Formula & Symmetry & System & Method & Remark & Result \\
\hline
CsOH·2H$_2$O & Pca2$_1$ & barium dopant on a cesium site (Ba$_{\mathrm{Cs}}$), at the chemical potential limit most favorable to the defect & ML-r2SCAN with HSE06 band edges & further charges may be stable & formation energy with Fermi level in mid gap 0.68 eV \\
a-Dy$_{0.7}$Zr$_{0.3}$O$_{1.41}$N$_{0.16}$/Ge & - & - & ML-r2SCAN with hybrid band edges & a learned potential made the glass; this method failed a lab check; 4f levels left out & electron barrier 2.29 eV \\
AgNbO$_3$/K$_{0.5}$Na$_{0.5}$Ta$_{0.75}$Nb$_{0.25}$O$_3$ heterojunction, strained to GdScO$_3$ (001) & - & - & an ML model of a dielectric-dependent hybrid + SOC & this method failed a lab check & hole barrier from the first layer into the second 0.85 eV \\
rhombohedral AlF$_3$ (10$\bar{1}$1)/scheelite CaWO$_4$ (001) interface & - & - & ML-r2SCAN+rVV10 with HSE06 band edges & - & valence offset (film less substrate) -2.60 eV \\
Pnnm Pd2B(010) on Fddd TiSi2(001) & - & - & ML-r2SCAN+rVV10 & this method failed a lab check & work of separation 2.99 J/m² \\
Nb$_6$O$_5$(310) & Pmmm & - & ML-r²SCAN & - & adsorption energy of O by r2SCAN -2.67 eV \\
Pt3O3(VO4)2 & P-3c1 & (0001) surface & ML-r2SCAN+rVV10 & - & ionization potential 7.69 eV \\
InAlP2 (110) contacted by ErH2 & - & - & ML-r²SCAN & - & interface energy -0.06 J/m² \\
film of cubic Ir (100) on tetragonal BiOCl (001) & - & - & ML-r2SCAN+rVV10 with HSE06 band edges & this method failed a lab check & electron barrier -0.13 eV \\
LiIOF4 & Pnma & - & ML-HSE & - & estimated band gap 6.42 eV \\
Mg$_2$CrSbO$_6$ & P2$_1$/c & single Cr ↔ Sb site swap, charge: 0 & ML-r2SCAN+U & - & energy to exchange two nearby atoms 1.09 eV \\
CaTcAg$_{15}$Se$_3$F$_7$ & P6$_3$mc & - & ML-r²SCAN & - & energy of formation -0.92 eV per atom \\
La$_2$Pt$_5$B & I4mm & - & ML-r²SCAN & - & shear modulus 35.8 GPa \\
a-SiO$_2$/a-HfO$_2$ interface with Ce–La oxide interlayer (cation ratio 75:25) & - & - & ML-r²SCAN & a learned potential made the glass; this method failed a lab check; the HfO2 is largely crystalline & threshold shift -0.509 V \\
bilayer Ni$_2$BiTe$_2$ & - & - & ML-r2SCAN+rVV10 & this method failed a lab check & work of separation 0.443 J/m² \\
amorphous Nb$_2$O$_5$–ZrO$_2$–Ta$_2$O$_5$ (37.1 mol% Nb$_2$O$_5$, 57.1 mol% ZrO$_2$, 5.7 mol% Ta$_2$O$_5$) & - & - & ML-r2SCAN with HSE06's shift & a learned potential made the glass; this method failed a lab check & estimated Tauc gap 4.29 eV \\
C$_{16}$H$_4$F$_{10}$N$_4$ & P$\bar{1}$ & - & ML-r2SCAN+rVV10 & - & estimated band gap 2.42 eV \\
Pb$_3$CdI$_8$(10$\bar{1}$1) & R$\bar{3}$m & - & ML-r2SCAN+rVV10 & - & ionization potential 6.30 eV \\
amorphous As25In14Si6Se55 & - & - & ML-r²SCAN & a learned potential made the glass & static dielectric constant 13.4 \\
Ba$_{0.5}$Pb$_{0.5}$ZrO$_3$/LaScO$_3$ heterojunction, strained to SrZr$_{0.25}$Sn$_{0.75}$O$_3$ (001) & - & - & an ML model of a dielectric-dependent hybrid + SOC & this method failed a lab check & hole barrier from the first layer into the second 0.54 eV \\
Ti2N & P-31m & (0001) surface & ML-r²SCAN & - & work function 4.59 eV \\
single-layer SnSe$_2$ contacted by Cu (100) & - & - & ML-r2SCAN+rVV10 & - & unrelaxed work of separation 3.07 J/m² \\
Mo$_3$Ga deposited on a-HfO$_2$ & - & - & ML-r²SCAN & a learned potential made the glass & unrelaxed work of separation 1.68 J/m² \\
YPuMnNiO7 & C2/m & - & ML-HSE & - & estimated band gap 2.00 eV \\
Bi impurity in Ni at T = 450 K & - & - & ML-r²SCAN & - & free energy of segregation to grain boundaries -1.16 eV \\
RhBi$_2$/4H-SiC (000$\bar{1}$) Schottky junction & - & - & ML-r2SCAN with HSE06 band edges & this method failed a lab check & electron barrier 1.30 eV \\
PbTa$_2$O$_6$ & Pm & - & ML-r²SCAN & - & static permittivity 70 \\
Li$_2$V$_{12}$Ga$_6$Se$_{21}$S & P3 & - & ML-r²SCAN & - & bulk modulus 51.2 GPa \\
tetragonal AgAlS$_2$ (101)/rhombohedral B (10$\bar{1}$1) junction & - & - & ML-r2SCAN+rVV10 & this method failed a lab check & work of separation 2.14 J/m² \\
Ba$_{16}$NbP$_7$O$_{24}$N$_8$ & Cm & - & ML-r²SCAN & - & bulk modulus 77 GPa \\
amorphous SiO$_2$–Ta$_2$O$_5$–MgO (59 mol% SiO$_2$, 28.2 mol% Ta$_2$O$_5$, 12.8 mol% MgO) & - & - & ML-HSE & a learned potential made the glass & estimated gap with tail states 4.95 eV \\
single-layer MoS$_2$ contacted by Ti (10$\bar{1}$1) & - & - & ML-r2SCAN+rVV10 with HSE06 band edges & this method failed a lab check & electron barrier 1.01 eV \\